Estimates, from a fitted model

compound | ML-estimated fundamental band gap [eV]
K0.99Na0.01SbP2S6 = 2.82
AgHg3PS6 = 2.07
SnAl = 0.59
Sb2Te0.06Se2.94 = 1.10
S0.26O0.74 = 7.38
Cu3NbS3.3Se0.7 = 2.43
ZrZnMo3O12 = 3.33
LaAgGeS4 [P21/c] = 2.81
La8Ga2Se15 = 1.75
Al0.7In1.3S3 = 2.70
Dy6MgGe1.9Si0.1Se14 = 1.84
CdTi2O5 = 3.24
LiLa2NbO6 = 4.02
SnGe6.65Si0.35 = 0.51
LiAlB6 = 1.89
MnGa1.9In0.1S4 [I-4] = 3.48
LiTaF5.75Br0.25 [R-3] = 5.68
Ba3GaIS4 = 3.44
CuPbSbSe1.31S1.69 = 1.04
Cs8SnRu4Cl24 = 1.62
Rb2MgSn3Te8 [P212121] = 1.03
BaLu0.02Eu1.98NiO5 [Immm] = 2.36
SrBiS2I = 1.55
K6Zn4Pd6O19 = 1.67
K0.92Ag0.08O2 = 1.78
Cs2Dy1.97Ce0.03Ti3O10 = 3.40
Ga0.62In0.38P0.28Sb0.72 = 0.68
K3Ga3Sn7S20 = 2.61
Na3Co(BO2)5 = 3.35
K3YbLa2Se6 = 2.20
K2SI6 = 1.56
Y0.995Ce0.005AsS4 = 2.42